# Properties predicted by machine learning

ML-HSE06 run on triclinic C₁₄H₃₀N₈O₄Pt (No. 2) finished: predicted band gap with spin-orbit coupling = 3.49 eV
ML-r²SCAN run on tetragonal Pd₃IrLa₂Sb₄ (No. 115) finished: predicted band gap with spin-orbit coupling = 0.00 eV
ML-HSE06 run on monoclinic SnLiKSb₂ (No. 12) finished: predicted band gap with spin-orbit coupling = 0.10 eV
ML-r²SCAN run on tetragonal GaZrY₂N (No. 123) finished: predicted band gap with spin-orbit coupling = 0.00 eV